Surrogate-model predictions

- Ge (Fd-3m), Ga interstitial, q = -1, diamond-cubic: surrogate r2SCAN kinetic barrier to long-range diffusion 0.82 eV
- Al2O3 (C2/m), P_O + V_O complex [0], θ-phase: estimated r2SCAN migration barrier 3.4 eV
- HfO2 (P21/c), migration of interstitial chromium, monoclinic, charge +2: surrogate r2SCAN energy barrier for diffusion (excluding formation) 3 eV
- CdTe (F-43m), Pd_int(+1), zinc-blende: ML-estimated r2SCAN migration barrier 0.36 eV
- ZrO2 (P42/nmc), diffusing Cr interstitials carrying total charge +3, tetragonal: ML-r2SCAN migration energy 2.4 eV
- YF3 (Pnma), Ge_i, q = 0, orthorhombic: surrogate r2SCAN activation energy for migration 0.73 eV
- SiC (P63mc), migration of interstitial Ti, 4H, charge +3: surrogate r2SCAN migration barrier 2.71 eV
- ZnTe, vacancy-mediated Re_Zn (V_Zn partner) carrying total charge -1, zinc-blende: surrogate r2SCAN migration energy 1.72 eV
- Ta (Im-3m), oxygen migration by the vacancy mechanism, bcc, on Ta's site, paired with a vacancy of Ta: surrogate r2SCAN activation energy for migration 1.05 eV
- LaAlO3, interstitial Pt with charge +1, rhombohedral: ML-HSE06 hopping barrier for long-range diffusion 1.9 eV
- litharge-type SnO, Ag_int in charge state +2: ML-estimated HSE06 long-range migration barrier 0.54 eV
- GeO2 (P42/mnm), As on interstitial sites in the +3 charge state, rutile: ML-predicted r2SCAN energy barrier for diffusion (excluding formation) 2.08 eV